Surrogate-model predictions

When a Pd4Se(100)/PrCd(100) stack is calculated with estimated r2SCAN+rVV10, the interfacial work of separation is 4.15 J m-2.

We ran estimated r2SCAN+rVV10 on a PdCoO2(01-15)/gallium antimonide (111)A stack (remark: this method failed a lab check: work of separation) and found that its interfacial work of separation is 2.14 J m-2.

When magnesium silicon nitride (100) covered by zinc(0001) is calculated with estimated r2SCAN+rVV10 (remark: this method failed its lab check), the interfacial work of separation is 1.4 J m-2.

We ran estimated r2SCAN+rVV10 on a LaPd3(100)/magnesium diboride (10-11) stack and found that its interfacial work of separation is 3.23 J m-2.

We ran estimated r2SCAN+rVV10 on a tin(110)/actinium dihydride (111) stack and found that its interfacial work of separation is 1.3 J m-2.

When a Co2MnAl(110)/PdCoO2(01-12) stack is calculated with estimated r2SCAN+rVV10, the interfacial work of separation is 2.98 J m-2.

We ran estimated r2SCAN+rVV10 on a copper cadmium germanium sulfide (010)/monoclinic bismuth vanadate (11-1) stack and found that its interfacial work of separation is 0.42 J m-2.

When a dimolybdenum boride (001)/bismuth triiodide (0001) stack is calculated with estimated r2SCAN+rVV10 (remark: this method failed a lab check: work of separation), the interfacial work of separation is 1.43 J m-2.

When Fm-3m LaP(100) on Pm-3m CsCl(110) is calculated with estimated r2SCAN+rVV10, the interfacial work of separation is 0.29 J m-2.

We ran estimated r2SCAN+rVV10 on Pnma HfSi(210) on Im-3m Mo(100) and found that its interfacial work of separation is 3.93 J m-2.

When a NbGa3(112)/Ru2Si(010) stack is calculated with estimated r2SCAN+rVV10, the interfacial work of separation is 3.69 J m-2.

We ran estimated r2SCAN+rVV10 on a potassium(110)/hafnium(10-10) stack and found that its interfacial work of separation is 0.92 J m-2.